Estimated by a model fitted to DFT

{"formula": "rhombohedral Sb(01-15)/cubic ScPt(110) junction", "xc": "ML-estimated r2SCAN+rVV10", "work of separation [J/m²]": 1.4}
{"formula": "P-4m2 InGaSb2(001) [zincblende (100)] on I4/mcm RbN3(001)", "xc": "ML-estimated r2SCAN+rVV10", "work of separation [J/m²]": 0.6}
{"formula": "Pnma IrGe(001) on Fm-3m Al(100)", "xc": "ML-estimated r2SCAN+rVV10", "work of separation [J/m²]": 3}
{"formula": "Cmcm Sr3Sn2O7(100) on Pm-3m RbGeI3(110)", "xc": "ML-estimated r2SCAN+rVV10", "work of separation [J/m²]": 0.2}
{"formula": "cubic Pt(110)/cubic YZn(111) junction", "xc": "ML-estimated r2SCAN+rVV10", "work of separation [J/m²]": 5.5}
{"formula": "P42/m La2Pd2O5(110) on P63/mmc BaNiO3(10-10)", "xc": "ML-estimated r2SCAN+rVV10", "work of separation [J/m²]": 1.3}
{"formula": "cubic InP(100)/cubic SnF3(100) junction", "xc": "ML-estimated r2SCAN+rVV10", "work of separation [J/m²]": 0.7}
{"formula": "Fm-3m Ag(110) on Fddd TiGe2(010)", "xc": "ML-estimated r2SCAN+rVV10", "work of separation [J/m²]": 1.7}
{"formula": "cubic Al(110)/monoclinic In2Ge2O7(111) junction", "xc": "ML-estimated r2SCAN+rVV10", "remark": "this method failed a lab check: work of separation", "work of separation [J/m²]": 2.7}
{"formula": "Pnma Pt3Ge2(100) on Cmcm TiSi2(021)", "xc": "ML-estimated r2SCAN+rVV10", "work of separation [J/m²]": 3.1}
{"formula": "orthorhombic Ni2Si(001)/tetragonal Ca4Bi2O(001) junction", "xc": "ML-estimated r2SCAN+rVV10", "remark": "this method failed a lab check: work of separation", "work of separation [J/m²]": 1.7}
{"formula": "Al(111) on C-ended WC(0001) (tungsten carbide structure)", "xc": "ML-estimated r2SCAN+rVV10", "remark": "this method has passed no lab check, and failed one on pairs that react", "work of separation [J/m²]": 5.7}